Surrogate-model predictions

Task: estimate the ML-predicted r2SCAN+rVV10 result for a Tl(0001)/VB(101) stack (remark: this method has passed no lab check, and failed one on pairs that react).
Answer: work of separation 1.74 J/m²

Q: What does ML-predicted r2SCAN+rVV10 give for Cu$_{2}$SnTe$_{3}$(010) on a TiO(20$\bar{1}$) substrate?
A: The work of separation is 1.57 J/m².

Q: What does ML-predicted r2SCAN+rVV10 give for NaAlF$_{4}$(010) on a zinc-blende BN(100) substrate?
A: The work of separation is 0.6 J/m².

Q: What does ML-predicted r2SCAN+rVV10 give for Fd-3m LaNi2(111) on R-3m MgAl2Se4(0001) (remark: this method failed a lab check: work of separation)?
A: The work of separation is 0.63 J/m².

Task: estimate the ML-predicted r2SCAN+rVV10 result for CaO(100) on a ZnF$_{2}$(100) substrate.
Answer: work of separation 0.58 J/m²

Q: What does ML-predicted r2SCAN+rVV10 give for hexagonal CdSe(10$\bar{1}$0) on a NaI(100) substrate?
A: The work of separation is 0.27 J/m².

Q: What does ML-predicted r2SCAN+rVV10 give for NiS(11$\bar{2}$0) on a SrCN$_{2}$(01$\bar{1}$2) substrate (remark: this method failed a lab check: work of separation)?
A: The work of separation is 0.75 J/m².

Q: What does ML-predicted r2SCAN+rVV10 give for Fd-3m Bi2Ru2O7(111) on P63/mmc Zr2N2S(0001) (remark: this method failed a lab check: work of separation)?
A: The work of separation is 2.43 J/m².

Q: What does ML-predicted r2SCAN+rVV10 give for AuBr(001) on a Ba$_{3}$MgNb$_{2}$O$_{9}$(01$\bar{1}$1) substrate?
A: The work of separation is 0.45 J/m².

Q: What does ML-predicted r2SCAN+rVV10 give for IrSi(101) on a Nb$_{5}$B$_{6}$(010) substrate?
A: The work of separation is 4.38 J/m².

Q: What does ML-predicted r2SCAN+rVV10 give for Au$_{2}$O$_{3}$(110) on a ZnSe(110) substrate?
A: The work of separation is 1.84 J/m².

Task: estimate the ML-predicted r2SCAN+rVV10 result for P-3m1 Co2AlSi2(11-20) on Fm-3m LaTe(100).
Answer: work of separation 1.66 J/m²

Task: estimate the ML-predicted r2SCAN+rVV10 result for a Sb(0001)/TiC(110) stack (remark: this method has passed no lab check, and failed one on pairs that react).
Answer: work of separation 1.64 J/m²

Q: What does ML-predicted r2SCAN+rVV10 give for Pm-3m VTc(110) on P-3m1 PdTe2(0001)?
A: The work of separation is 2.44 J/m².